Machine-learning estimates for materials that may not exist (not calculations)

We ran ML-r2SCAN and HSE06 on scandium tin sulfide (Sc2SnS6) in P6_3/mcm, No. 193 and found that its static dielectric constant ε_0 is 13.6.
When RbLiTe in P4/nmm is calculated with ML-r2SCAN and HSE06, the static dielectric constant ε_0 is 7.7.
We ran ML-r2SCAN and HSE06 on B2Be3S8SnZn in P-1, No. 2 and found that its static dielectric constant ε_0 is 12.7.
When scandium carbide (Sc4C3) in R3c, No. 161 is calculated with ML-r2SCAN meta-GGA, the static dielectric constant ε_0 is 50.2.
When K2N3S5Th3 in P4/mnc, No. 128 is calculated with ML-r2SCAN and r2SCAN+rVV10, the static dielectric constant ε_0 is 14.6.
We ran ML-r2SCAN meta-GGA on barium hafnium oxide (Ba2HfO4) in P4_2/ncm, No. 138 and found that its static dielectric constant ε_0 is 25.2.
When hafnium tin oxide (Hf3SnO8) in I-42m, No. 121 is calculated with ML-HSE06 hybrid DFT, the static dielectric constant ε_0 is 53.5.
We ran ML-r2SCAN meta-GGA on Ag3SiP7 in P21/m and found that its static dielectric constant ε_0 is 14.0.
When CaF7Ga2InO in I-4, No. 82 is calculated with ML-r2SCAN meta-GGA, the static dielectric constant ε_0 is 15.8.
When Bi10O28P2W3 in P1, No. 1 is calculated with ML-r2SCAN+U+rVV10, the static dielectric constant ε_0 is 37.8.
When BaCa2O8P2 in R-3, No. 148 is calculated with ML-HSE06 hybrid DFT, the static dielectric constant ε_0 is 13.2.
We ran ML-HSE06 hybrid DFT on BMnNaO3 in P6_3, No. 173 and found that its static dielectric constant ε_0 is 6.8.